Formula, Space group, Method, Remark, Result
LaCu, P21/m, ML-r2SCAN, -, bulk modulus B 48 GPa
NaTa₀.₅Sb₀.₅O₃–LaSc₀.₇₅Y₀.₂₅O₃ heterointerface grown on SrHfO₃(001), -, an ML model of a dielectric-dependent hybrid+SOC, this method failed a lab check, valence-band offset (NaTa₀.₅Sb₀.₅O₃ minus LaSc₀.₇₅Y₀.₂₅O₃) -0.3 eV